Estimated by a model fitted to DFT

Task: estimate the surrogate HSE06 result for a nearest-neighbor pair of Ca on the Hf site and B in place of one Hf atom in monoclinic HfO2.
Answer: neutral-state association energy 1.54 eV